Surrogate-model predictions

ML-predicted HSE06 run on anatase TiO2, nearest-neighbor pair of a C_i interstitial and W in place of one Ti atom (remark: shallow levels aren't counted) finished: +2/+1 thermodynamic level (from VBM) = 3.29 eV
ML-estimated HSE06 run on Hf0.5Zr0.5O2 in hafnia's polar orthorhombic form, with Hf and Zr in alternate (001) planes, complex of a Ga atom occupying a Hf site and a Sc_Hf substitution (remark: shallow levels aren't counted) finished: E(-2/-4) − E_VBM = 5.41 eV